Machine-learned estimates follow: all values approximate what the named method would give, and none is a calculation or measurement. Some random noise has been added.

Using surrogate HSE06, we find that the pair stabilization energy (energy saved by combining two neutral defects into a neutral complex) for Zn occupying one Si site in the first coordination shell of one B atom in an interstitial position in SiO2 (P3221) is about 9.2 eV.
For the binding energy for the O monovacancy next to Te on the O sublattice in rutile GeO2 (remark: all defects neutral), the surrogate HSE06 value is 0.9 eV.
Q: What is the surrogate HSE06 association energy (energy released on pairing, with all species neutral) for the nearest-neighbour configuration of one Al atom in place of a host Ce atom and substitutional Ni on the Ce site in fluorite CeO2? A: 0.38 eV.
Q: What is the surrogate HSE06 pair stabilization energy (energy saved by combining two neutral defects into a neutral complex) for an extra W atom on the monolayer and an extra Mo atom on the monolayer in adjacent positions in the monolayer WS2 lattice? A: 1.91 eV.
In this work, the pairwise binding energy for the nearest-neighbour pair of substitutional Cr on the Sn site and a vacancy left by a missing Sn atom in SnO (remark: all defects neutral) at the surrogate HSE06 level is 1.0 eV.
As for a defect pair in litharge-type SnO with As substituting for Sn next to Ta substituting for Sn, the pair binding energy (energy of the isolated neutral defects minus that of the neutral pair) with surrogate HSE06 comes out at 0.62 eV.
Surrogate HSE06 | substitutional Sr on the Y site as a nearest neighbour of one Nb atom in an interstitial position in bixbyite Y2O3 | binding energy (drop in energy from two distant neutral defects to one neutral pair) | 5.2 eV
In surrogate HSE06, the binding energy (drop in energy from two distant neutral defects to one neutral pair) associated with a complex of the Ni interstitial and one La atom in place of a host Ti atom at nearest-neighbour separation in TiO2 (I41/amd) is 3.65 eV.
Result for Be substituting for Si in the first coordination shell of Sb substituting for O in zircon, ZrSiO4, surrogate HSE06 level, complex binding energy (sum of the two neutral formation energies minus that of the neutral pair): 5.1 eV.
What does surrogate HSE06 give for the complex binding energy (sum of the two neutral formation energies minus that of the neutral pair) of an interstitial Na atom immediately neighbouring one P atom in place of a host O atom in SnO2? 1.36 eV.
Result for Sb at a site normally held by As with an extra Nb atom between lattice sites as its nearest neighbour in GaAs (F-43m), surrogate HSE06 level, binding energy (drop in energy from two distant neutral defects to one neutral pair): 0.14 eV.
The surrogate HSE06 value of the binding energy (neutral pair relative to its separate neutral parts, positive if bound) for the Al adatom trapped at the W monovacancy in monolayer WS2 is about 4.8 eV.
[surrogate HSE06] The defect binding energy (pair and separate parts all uncharged, positive means bound) for interstitial Ta paired with vanadium at an interstitial site at nearest-neighbour distance in Al2O3 (R-3c) is 0.92 eV.
Our surrogate HSE06 estimate of the pair binding energy (neutral charge states, negative if unbound) for a defect pair in InGaAs2 (P-4m2) with Mo at an interstitial site next to Cr at a site normally held by In is 1.5 eV.
